Q: What does ML-r2SCAN meta-GGA give for AgScS2O8 in C2/m?
A: The vibrational Helmholtz free energy at 50 K is 88.4 meV atom⁻¹.

Task: estimate the ML-r2SCAN meta-GGA result for BaCu9Si4 in I4/mcm.
Answer: vibrational Helmholtz free energy at 50 K 35.2 meV atom⁻¹

Q: What does ML-r2SCAN meta-GGA give for CdNdSbO in Cmm2?
A: The vibrational Helmholtz free energy at 50 K is 30.2 meV atom⁻¹.

Task: estimate the ML-r2SCAN meta-GGA result for hexagonal SmO3H3.
Answer: vibrational Helmholtz free energy at 50 K 161.1 meV atom⁻¹

Task: estimate the ML-r2SCAN meta-GGA result for Eu3Ti3C in R3m.
Answer: vibrational Helmholtz free energy at 50 K 32.3 meV atom⁻¹

Q: What does ML-r2SCAN meta-GGA give for Fe2CaSb2O7 in P-1?
A: The vibrational Helmholtz free energy at 50 K is 59.0 meV atom⁻¹.

Q: What does ML-r2SCAN meta-GGA give for Zr6C3N2 in C2/m?
A: The vibrational Helmholtz free energy at 50 K is 64.7 meV atom⁻¹.

Task: estimate the ML-r2SCAN+U result for Ni3CuO4 in C2/m.
Answer: vibrational Helmholtz free energy at 50 K 58.5 meV atom⁻¹